Q: What does ML-r2SCAN, quasi-harmonic to first order give for Ni3Sb (No. 139)?
A: The average linear CTE at 300 K (r2SCAN) is 13.3 ×10⁻⁶ K⁻¹.

Q: What does ML-r2SCAN, quasi-harmonic to first order give for AgPdCrO4 (No. 91)?
A: The average linear CTE at 300 K (r2SCAN) is 5.9 ×10⁻⁶ K⁻¹.

Q: What does ML-r2SCAN+U+rVV10 give for BiWO2 (No. 13)?
A: The mean linear CTE at 300 K is 6.2 ×10⁻⁶ K⁻¹.

Q: What does ML-r²SCAN give for SbPb2 (No. 180)?
A: The mean linear CTE at 300 K is 18.9 ×10⁻⁶ K⁻¹.

Q: What does ML-r2SCAN, quasi-harmonic to first order give for Y3PN5 (No. 140)?
A: The average linear CTE at 300 K (r2SCAN) is 8.8 ×10⁻⁶ K⁻¹.

Task: estimate the ML-r²SCAN result for La2ON (No. 63).
Answer: mean linear CTE at 300 K 9.5 ×10⁻⁶ K⁻¹

Task: estimate the ML-r²SCAN result for Nb3Se4 (No. 12).
Answer: mean linear CTE at 300 K 10.6 ×10⁻⁶ K⁻¹

Task: estimate the ML-r2SCAN, quasi-harmonic to first order result for YGa3N4 (No. 13).
Answer: average linear CTE at 300 K (r2SCAN) 5.5 ×10⁻⁶ K⁻¹

Q: What does ML-r2SCAN+rVV10, quasi-harmonic to first order give for Th3SbAs3 (No. 198)?
A: The average linear CTE at 300 K (r2SCAN) is 8.9 ×10⁻⁶ K⁻¹.

Task: estimate the ML-r²SCAN result for Tl2NpPuSe4 (No. 10).
Answer: mean linear CTE at 300 K 16.0 ×10⁻⁶ K⁻¹

Q: What does ML-r2SCAN, quasi-harmonic to first order give for AgVCrSn (No. 216)?
A: The average linear CTE at 300 K (r2SCAN) is 16.4 ×10⁻⁶ K⁻¹.

Q: What does ML-r²SCAN give for zinc indate (No. 91)?
A: The mean linear CTE at 300 K is 6.9 ×10⁻⁶ K⁻¹.

Task: estimate the ML-r²SCAN result for Ni3As (Pm-3m).
Answer: mean linear CTE at 300 K 14.0 ×10⁻⁶ K⁻¹

Task: estimate the ML-r2SCAN+rVV10 result for PtS2 (P-3m1).
Answer: mean linear CTE at 300 K 8.8 ×10⁻⁶ K⁻¹

Task: estimate the ML-r2SCAN, quasi-harmonic to first order result for Y4ZnGa3 (No. 15).
Answer: average linear CTE at 300 K (r2SCAN) 12.8 ×10⁻⁶ K⁻¹

Task: estimate the ML-r2SCAN, quasi-harmonic to first order result for ZnMoN2 (No. 122).
Answer: average linear CTE at 300 K (r2SCAN) 3.1 ×10⁻⁶ K⁻¹

Task: estimate the ML-r2SCAN, quasi-harmonic to first order result for Zr8Tm3Ta5Al12 (No. 183).
Answer: average linear CTE at 300 K (r2SCAN) 7.8 ×10⁻⁶ K⁻¹

Q: What does ML-r²SCAN give for Gd10H3Se2S4N5 (No. 25)?
A: The mean linear CTE at 300 K is 9.3 ×10⁻⁶ K⁻¹.

Task: estimate the ML-r2SCAN, quasi-harmonic to first order result for Ca4MnPtO7 (No. 43).
Answer: average linear CTE at 300 K (r2SCAN) 11.6 ×10⁻⁶ K⁻¹

Q: What does ML-r2SCAN+U give for CaNi6C4O12 (No. 4)?
A: The mean linear CTE at 300 K is 9.4 ×10⁻⁶ K⁻¹.

Task: estimate the ML-r2SCAN, quasi-harmonic to first order result for calcium thiosilicate (No. 70).
Answer: average linear CTE at 300 K (r2SCAN) 12.1 ×10⁻⁶ K⁻¹

Q: What does ML-r2SCAN, quasi-harmonic to first order give for ordered Mg3Mo0.5W0.5O6 (No. 146)?
A: The average linear CTE at 300 K (r2SCAN) is 9.7 ×10⁻⁶ K⁻¹.

Task: estimate the ML-r²SCAN result for PtSn3 (No. 194).
Answer: mean linear CTE at 300 K 14.6 ×10⁻⁶ K⁻¹

Task: estimate the ML-r2SCAN, quasi-harmonic to first order result for rhodium(III) sulfide (No. 167).
Answer: average linear CTE at 300 K (r2SCAN) 6.8 ×10⁻⁶ K⁻¹

Q: What does ML-r2SCAN, quasi-harmonic to first order give for La4Mg3WO12 (No. 6)?
A: The average linear CTE at 300 K (r2SCAN) is 9.2 ×10⁻⁶ K⁻¹.

Q: What does ML-r²SCAN give for Mg4As2O (No. 139)?
A: The mean linear CTE at 300 K is 16.1 ×10⁻⁶ K⁻¹.

Q: What does ML-r2SCAN+rVV10 give for Cd4TeSe3 (R3m)?
A: The mean linear CTE at 300 K is 3.8 ×10⁻⁶ K⁻¹.

Q: What does ML-r²SCAN give for ZrAlSn2Ge2 (F-43m)?
A: The mean linear CTE at 300 K is 9.6 ×10⁻⁶ K⁻¹.

Q: What does ML-r²SCAN give for Mg2Ni3O10 (No. 114)?
A: The mean linear CTE at 300 K is 7.1 ×10⁻⁶ K⁻¹.

Q: What does ML-r²SCAN give for BaFeAg2HgBiSe7 (No. 121)?
A: The mean linear CTE at 300 K is 12.5 ×10⁻⁶ K⁻¹.

Task: estimate the ML-r2SCAN, quasi-harmonic to first order result for C7H6BNO2 (No. 14).
Answer: average linear CTE at 300 K (r2SCAN) 19.6 ×10⁻⁶ K⁻¹

Q: What does ML-r2SCAN+rVV10, quasi-harmonic to first order give for BaZnSe2 (No. 33)?
A: The average linear CTE at 300 K (r2SCAN) is 12.8 ×10⁻⁶ K⁻¹.